1. CsB3S5 in P212121: ML-r²SCAN+rVV10, quasi-harmonic to first order mean linear thermal expansion at 300 K by r2SCAN 21.2 10⁻⁶/K
2. BiScO3 in Pna21: ML-DFT-r2SCAN mean linear thermal expansion at 300 K 7.8 ppm/K
3. Sc3MgRu2 in P4/mmm: ML-r²SCAN, quasi-harmonic to first order mean linear thermal expansion at 300 K by r2SCAN 9.9 10⁻⁶/K
4. BaIn2Se2S2 in Cccm: ML-r²SCAN+rVV10 mean linear thermal expansion at 300 K 11.8 ppm/K
5. Ho3AlC3 in P3m1: ML-r²SCAN, quasi-harmonic to first order mean linear thermal expansion at 300 K by r2SCAN 7.4 10⁻⁶/K
6. SrGa2O4 in P63: ML-DFT-r2SCAN mean linear thermal expansion at 300 K 6.9 ppm/K
7. AlNbO4 in Pbcn: ML-DFT-r2SCAN mean linear thermal expansion at 300 K 5.7 ppm/K
8. Y4TlSr2 in Cmcm: ML-r²SCAN, quasi-harmonic to first order mean linear thermal expansion at 300 K by r2SCAN 13.5 10⁻⁶/K
9. V9In2Ag4 in P4/mbm: ML-DFT-r2SCAN mean linear thermal expansion at 300 K 12.9 ppm/K
10. GeTa4S8 in F-43m: ML-DFT-r2SCAN mean linear thermal expansion at 300 K 9.2 ppm/K
11. C8H12O4 in P-1: ML-DFT-r2SCAN mean linear thermal expansion at 300 K 23.1 ppm/K
12. CuMnTiS4 in Imma: ML-r²SCAN, quasi-harmonic to first order mean linear thermal expansion at 300 K by r2SCAN 12.8 10⁻⁶/K
13. HfB2 in P6/mmm: ML-DFT-r2SCAN mean linear thermal expansion at 300 K 5.0 ppm/K
14. Na3Li3Fe2F12 fluoride garnet: ML-r²SCAN, quasi-harmonic to first order mean linear thermal expansion at 300 K by r2SCAN 29.6 10⁻⁶/K
15. Ti5Ge3 in P63/mcm: ML-DFT-r2SCAN mean linear thermal expansion at 300 K 8.6 ppm/K
16. Al3FeSi4MoW24 in P3m1: ML-r²SCAN, quasi-harmonic to first order mean linear thermal expansion at 300 K by r2SCAN 5.4 10⁻⁶/K